Approximate values from a learned model for materials that may not exist (not calculations)

| Formula | Space group | System | Method | Remark | Result |
|---|---|---|---|---|---|
| a-Si0.51Sc0.25Y0.24O1.25N0.33 | - | - | ML-r2SCAN meta-GGA | a learned potential made the glass | predicted band gap Eg including band-tail states 3.5 eV |
| a-Si0.48Ga0.27P0.25O1.42N0.38 | - | - | ML-r2SCAN+rVV10 | a learned potential made the glass | formation energy -2.2 eV per atom |
| a-Se33Ge28Te22Sb17 | - | - | ML-r2SCAN+rVV10 | a learned potential made the glass | formation energy -0.1 eV per atom |
| monoclinic As2Te3 (100) with a fcc Pt (100) overlayer | - | - | ML-r2SCAN+rVV10 with HSE06 band edges | this method failed a lab check | electron barrier height 0.3 eV |
| Y3Au | P-3m1, no. 164 | - | ML-r2SCAN+D4 | - | bulk elastic modulus 54 GPa |
| LiCa7Mn3N8 | P4/mmm, no. 123 | - | ML-r2SCAN meta-GGA | - | elastic shear modulus 57 GPa |
| PdBi2/ML ZrNCl junction | - | - | ML-r2SCAN+rVV10 | - | ideal work of separation (unrelaxed) 0.3 J m⁻² |
| Ge (germanium) | P63/mmc, no. 194 | dilute Ir solute | ML-r2SCAN+rVV10 | - | impurity solution energy relative to its pure element 0.6 eV |
| C4H4Br2O2 | Pbca, no. 61 | - | ML-r2SCAN+rVV10 | - | CBM effective mass 4 m0 |
| crystalline IrNi electrode on a-HfO2 | - | - | ML-r2SCAN meta-GGA | a learned potential made the glass; this method failed a lab check | effective work function (EWF) 4.9 eV |
| FrTeF5(210) surface | Pnma, no. 62 | - | ML-r2SCAN+rVV10 | - | valence band maximum below the vacuum level 7.5 eV |
| La2Y3Tm2Bi3Te15 | R3m, no. 160 | - | ML-HSE06 hybrid DFT | - | clamped-ion dielectric permittivity ε(∞) 10 |
| Be in Rh at 450 K | - | - | ML-r2SCAN meta-GGA | - | free energy of grain boundary segregation -0.6 eV |
| Tl4Ce3YS8 | R-3m, no. 166 | - | ML-HSE06 hybrid DFT | - | clamped-ion dielectric permittivity ε(∞) 5.9 |
| Np5Se8 | Cm | - | ML-r2SCAN+rVV10 | - | predicted bandgap energy 0.1 eV |
| NiSi2 (111) with an Al3Sc (111) overlayer | - | - | ML-r2SCAN+rVV10 | this method failed a lab check | work of separation (WoS) 2.2 J m⁻² |
| amorphous Si84Y16 oxynitride with 22% N | - | - | ML-r2SCAN meta-GGA | a learned potential made the glass | formation energy -2.6 eV per atom |
| Sr2CaSbO6 | C2/m, no. 12 | - | ML-r2SCAN+rVV10 | - | elastic shear modulus 44 GPa |
| Ta2O5 (111) with a RuAl (110) overlayer | - | - | ML-r2SCAN+rVV10 | this method failed a lab check | work of separation (WoS) 1.3 J m⁻² |
| K16Fe4Po9Te3 | P-1, no. 2 | - | ML-r2SCAN meta-GGA | - | hole effective mass 18 m0 |
| BaPt4B | P6/mmm, no. 191 | - | ML-r2SCAN meta-GGA | - | plasma energy ħω_p 4.0 eV |
| ReMo on amorphous ZrO2 | - | - | ML-r2SCAN meta-GGA | a learned potential made the glass | work of separation W_sep without relaxation 3.0 J m⁻² |
| RhIn/Ga2AsSb (001) contact | - | - | ML-r2SCAN meta-GGA | - | γ_int 0.6 J m⁻² |
| Al7Te10 | R32, no. 155 | - | ML-r2SCAN+rVV10 | without LO-TO splitting | highest-frequency Γ mode without LO–TO splitting 389 cm⁻¹ |
| MgTeAl2Br8 | R-3, no. 148 | - | ML-HSE06 hybrid DFT | - | predicted bandgap energy 2.6 eV |
| Ga0.8Ge0.2 metallic glass | - | - | an ML model of a learned potential | - | density (d) 4.8 g/cm^3 |
| LaCl3 | P63/m | La vacancy, in the growth that favours it most | ML-r2SCAN+rVV10 with HSE06 band edges | further charges may be stable | ΔHf (EF = E_VBM + Eg/2) 1.7 eV |
| KAlTi2O6 | Cm | - | ML-r2SCAN meta-GGA | - | elastic shear modulus 53 GPa |
| HfNSb | P-62m | - | ML-r2SCAN meta-GGA | - | predicted bandgap energy 0.0 eV |
| cubic C (100) with a tetragonal Sn (110) overlayer | - | - | ML-r2SCAN+rVV10 with HSE06 band edges | this method failed a lab check | electron barrier height 4.4 eV |
| Y10O10Te3SCl2 | R3m, no. 160 | - | ML-r2SCAN+rVV10 | - | E_form -3.3 eV per atom |
| amorphous Hf73La15Ta12 oxide | - | - | ML-r2SCAN+rVV10 | a learned potential made the glass | formation energy -3.7 eV per atom |